- Hf4Ga3Rh2Au6 [I4/mmm, tetragonal]: ML-r²SCAN plasma energy 3.72 eV
- CoFe9Bi2 [P4/mmm, tetragonal]: ML-r²SCAN plasma energy 3.96 eV
- Si2Ag6SnSb3 [P6/mmm, hexagonal]: ML-r2SCAN+rVV10 plasma energy 5.33 eV
- ScVTe4 [Cmc21, orthorhombic]: ML-r2SCAN+rVV10 plasma energy 1.47 eV